# Estimates from a network trained on simulations for possibly hypothetical materials (not calculations)

a-Co57B21Fe22 by ML-r²SCAN (remark: a learned potential made the glass) -> mass per unit volume 8.1 g/cm3
InP/In0.5Al0.5As interface, coherently strained to (001)-oriented In0.65Ga0.35As by ML-HSE06 with spin–orbit coupling (remark: this method failed a lab check) -> valence-band edge of InP above that of In0.5Al0.5As -0.2 eV
BeTa2N4 (space group I-4, tetragonal) by ML-HSE -> predicted E_gap 2.8 eV
LaLuO3 (111) contacted by W2B (001) by ML-r2SCAN+rVV10 with HSE06 band edges (remark: this method failed a lab check) -> n-type SBH 2.7 eV
HgGeF6 (space group R-3), interstitial F by ML-HSE (remark: further charges may be stable) -> (0/-) charge transition level above the VBM 2.0 eV
SrZrO3/La0.5Bi0.5InO3 on Ba0.5Ca0.5HfO3(001) by an ML model of a dielectric-dependent hybrid with spin–orbit coupling (remark: this method failed a lab check) -> conduction-band edge of La0.5Bi0.5InO3 above that of SrZrO3 -0.7 eV
SbB3S6 (space group R3, rhombohedral) by ML-r2SCAN+rVV10 -> formation energy -0.4 eV atom⁻¹
Pna21 MgSiN2(100) on P21/m Bi2In4S9(100) by ML-r2SCAN+rVV10 with HSE06 band edges -> valence-band edge of MgSiN2 above that of Bi2In4S9 0.2 eV
BaAl2Br8 (space group P2/c, monoclinic) by ML-r2SCAN and r2SCAN+rVV10 -> high-frequency relative permittivity 3.0
InAlO3 (space group Pnma, orthorhombic), Al–In antisite pair, charge: 0 by ML-r²SCAN -> antisite pair formation energy (nearby sites) 1.9 eV
Ga4As3P (space group P-43m, cubic), point defect Zn_Ga, under the most favorable growth conditions for the defect by ML-r2SCAN with HSE06 band edges (remark: further charges may be stable) -> E_form (EF at midgap) -0.2 eV
crystalline W3Ir/HfSiO4 by ML-r²SCAN (remark: a learned potential made the glass) -> work of adhesion Wad for rigid separation 1.9 J/m2